Formula; Space group; Case; Theory; Remark; Result
Cs₆Ba₃Th₃Ta₂Se₂₁; P-1, triclinic; -; ML-r2SCAN+rVV10; -; mh 4.2 m_0
scandium niobium boride (Sc₂NbB₅); Pmma, orthorhombic; neutral point defect Vac_Sc, Sc-rich; ML-r2SCAN meta-GGA; -; formation energy E_f 4.63 eV
YInO₃/KNbO₃ heterojunction grown on Ba₀.₅Sr₀.₅Hf₀.₂₅Sn₀.₇₅O₃(001); -; -; an ML model of a dielectric-dependent hybrid + spin-orbit coupling; this method failed a lab check; CBO (KNbO₃ relative to YInO₃) -1.75 eV
tetragonal BaSrTi₂O₆(100) [perovskite (110)]/orthorhombic YAlO₃(110) junction, fit 3; -; -; ML-r2SCAN+rVV10; this method failed a lab check; interfacial work of separation 2.87 J/m²
(NH₄)₂TiF₆; P-3m1, trigonal; -; ML-HSE06 hybrid DFT; -; predicted bandgap energy 6.98 eV
ordered CsAuSe₀.₅S₀.₅(031); Amm2, orthorhombic; -; ML-r2SCAN+rVV10; -; surface energy σ 0.33 J/m²
Ge–Al–Y–O–N glass (19.2 at.% Ge, 17.2 at.% Al, 4.5 at.% Y, 35.5 at.% O and 23.6 at.% N); -; -; ML-r2SCAN meta-GGA; a learned potential made the glass; predicted electronic gap counting tail states 2.92 eV
C₅H₆AgN₃O₃; P1, triclinic; -; ML-r2SCAN+rVV10; -; predicted bandgap energy 2.88 eV
lithium lead rhodium fluoride (LiPbRhF₆); P-31c, trigonal; -; ML-HSE06 hybrid DFT; -; predicted bandgap energy 4.15 eV
P21212 Pd7Se4(110) on P63/mmc SrIn2P2(0001); -; -; ML-r2SCAN+rVV10 with HSE06 band edges; this method failed a lab check; electron barrier height 0.94 eV
largely disordered AuTl deposited on a-HfO₂; -; -; ML-r2SCAN meta-GGA; a learned potential made the glass; unrelaxed work of separation 0.40 J/m²
amorphous Al76Hf16La8 oxide; -; -; ML-r2SCAN+rVV10; a learned potential made the glass; density 4.74 g/cc
RbHf6(CN2)2F21; C2/m; -; ML-HSE06 hybrid DFT; -; high-frequency dielectric constant ε∞ 2.34
magnesium gallium germanide (Mg₅GaGe₃); P6₃/mcm, hexagonal; -; ML-r2SCAN meta-GGA; -; predicted bandgap energy 0.00 eV
amorphous Zr77Ta16Bi7 oxide; -; -; ML-r2SCAN meta-GGA; a learned potential made the glass; static relative permittivity 23.9
P-3m1 BaMg2As2(0001) on I4/mmm Ba2ZrS4(101); -; -; ML-r2SCAN+rVV10 with HSE06 band edges; -; VBO (BaMg₂As₂ relative to Ba₂ZrS₄) 1.11 eV
Y6ScSe2S3; C2/m; neutral Sc vacancy, Sc-rich; ML-r2SCAN+rVV10; -; formation energy E_f 1.38 eV
crystalline W₃Ni deposited on a-HfSiO₄; -; -; ML-r2SCAN meta-GGA; "a learned potential made the glass; this method failed a lab check"; effective gate work function φm,eff 4.42 eV
Co/α-Ga₂O₃(0001) metal-semiconductor junction; -; -; ML-r2SCAN with HSE06 band edges; this method failed a lab check; electron barrier height 1.32 eV
Al₂IF₅; P4/mmm, tetragonal; -; ML-DD-RSH-CAM with spin-orbit coupling; -; predicted bandgap energy 6.79 eV
cubic La₂O₃(110)/tetragonal XeF₂(101) junction; -; -; ML-r2SCAN+rVV10; this method failed a lab check; interfacial work of separation 0.93 J/m²
Ra₂Sc₂(B₂O₅)(BO₃)₂; C2/c, monoclinic; point defect Ra_Sc; ML-DD-RSH-CAM; further charges may be stable; charge-state transition level (0/-) referenced to the VBM 1.97 eV
FPd(110); Cmcm, orthorhombic; -; ML-r2SCAN meta-GGA; -; surface energy σ 0.50 J/m²
C15 LuIr₂(111)/rhombohedral InSe(0001); -; -; ML-r2SCAN+rVV10 with HSE06 band edges; this method failed a lab check; electron barrier height 0.58 eV